Surrogate-model predictions

Vanadium migration by the interstitial mechanism in Y2O3 (Ia-3) (bixbyite, charge +1) was studied in ML-predicted DFT (r2SCAN), where its migration barrier equals 1.58 eV. Within ML-estimated r2SCAN, vacancy-mediated Re diffusion in ZrN (Fm-3m) (rock-salt, on N's site, paired with a vacancy of N) is found to have a migration enthalpy of 3.95 eV. Within ML-HSE06, interstitial Sr carrying total charge +2 in tetragonal ZrO2 is found to have a migration energy of 1.83 eV. Within ML-estimated r2SCAN, He_int in fcc Au is found to have a long-range migration barrier of 0.18 eV. Cr_Cu with a neighbouring V_Cu in Cu (Fm-3m) (fcc) was studied in ML-r2SCAN, where its long-range migration barrier equals 0.73 eV. Within ML-HSE06, diffusing Re interstitials with charge 0 in Ge (Fd-3m) (diamond-cubic) is found to have an energy barrier for diffusion (excluding formation) of 0.82 eV. Ru_i, q = +1 in polar orthorhombic HfO2 was studied in ML-predicted r2SCAN, where its migration barrier equals 2.5 eV. Interstitially diffusing Au, q = -1 in ZnO (P63mc) (wurtzite) was studied in ML-predicted HSE06, where its migration energy equals 0.98 eV. The In_Si–V_Si complex in charge state -2 in SiC (P63mc) (4H) was studied in ML-estimated r2SCAN, where its migration barrier equals 3.54 eV. Au on interstitial sites with charge +3 in CdTe (zinc-blende) was studied in estimated HSE06, where its rate-limiting migration barrier equals 0.95 eV. Within surrogate HSE06, interstitially diffusing Co carrying total charge +3 in MgO (rock-salt) is found to have a migration barrier of 0.95 eV. Vacancy-assisted Ni on Al sites (with V_Al) [-4] in Al2O3 (θ-phase) was studied in estimated r2SCAN, where its rate-limiting migration barrier equals 2.34 eV. Migration of interstitial W in InP (F-43m) (zinc-blende, charge 0) was studied in ML-HSE06, where its diffusion barrier equals 1.21 eV. N migration by the interstitial mechanism in YOF (R-3m) (rhombohedral, charge +3) was studied in ML-predicted r2SCAN, where its hopping barrier for long-range diffusion equals 1.21 eV. Within ML-estimated r2SCAN, vacancy-assisted Si on O sites (with V_O) in the 0 charge state in SnO (P4/nmm) (tetragonal) is found to have a long-range migration barrier of 1.82 eV. Within ML-r2SCAN, diffusing Zr interstitials, q = +4 in YF3 (Pnma) (orthorhombic) is found to have a long-range migration barrier of 2.41 eV. Y in interstitial configuration with charge +1 in Si3N4 (P63/m) (β-phase) was studied in surrogate r2SCAN, where its energy barrier for diffusion (excluding formation) equals 0.35 eV. Gold hopping via vacancies in Pt (Fm-3m) (fcc, on Pt's site, paired with a vacancy of Pt) was studied in surrogate r2SCAN, where its energy barrier for diffusion (excluding formation) equals 1.47 eV. Within surrogate r2SCAN, H_i [+1] in zinc-blende ZnTe is found to have a migration barrier of 0.5 eV. Within ML-HSE06, interstitial W atoms, q = +3 in TiO2 (rutile) is found to have a kinetic barrier to long-range diffusion of 1.83 eV. C hopping via vacancies in NiSi2 (Fm-3m) (fluorite-type, on Si's site, paired with a vacancy of Si) was studied in ML-estimated r2SCAN, where its migration enthalpy equals 1.62 eV. Within ML-estimated r2SCAN, the +1 state of Nb on Zn moving with a neighbouring V_Zn in ZnS (F-43m) (zinc-blende) is found to have a migration energy of 1.7 eV. Within ML-r2SCAN, the Au_Ag-V_Ag pair in Ag (fcc) is found to have a migration barrier of 0.72 eV. Within estimated r2SCAN, W on the Zn site paired with a Zn vacancy, q = 0 in ZnSe (F-43m) (zinc-blende) is found to have a kinetic barrier to long-range diffusion of 1.95 eV. Within ML-predicted r2SCAN, vacancy-assisted S on N sites (with V_N) carrying total charge +4 in wurtzite AlN is found to have a hopping barrier for long-range diffusion of 2.96 eV. The O_Mo-V_Mo pair in Mo (bcc) was studied in ML-predicted r2SCAN, where its migration barrier equals 1.27 eV. Within ML-r2SCAN, Ta migration by the interstitial mechanism in GaAs (F-43m) (zinc-blende, charge +5) is found to have a kinetic barrier to long-range diffusion of 2.14 eV. Within surrogate HSE06, Ti migration by the vacancy mechanism in GaSb (F-43m) (zinc-blende, on Ga's site, paired with a vacancy of Ga, charge -2) is found to have an activation energy for migration of 1.93 eV. Within ML-predicted HSE06, interstitially diffusing Zr carrying total charge +4 in Y3Al5O12 (garnet) is found to have a long-range migration barrier of 1.73 eV. Ni(i) with charge +3 in LaAlO3 (R-3c) (rhombohedral) was studied in estimated r2SCAN, where its rate-limiting migration barrier equals 2.64 eV. Within ML-predicted r2SCAN, Cu in interstitial configuration in charge state 0 in LiTaO3 (rhombohedral) is found to have a migration energy of 0.68 eV. Within surrogate r2SCAN, mobile interstitial Ru carrying total charge +4 in GaP (F-43m) (zinc-blende) is found to have a migration barrier of 1.94 eV.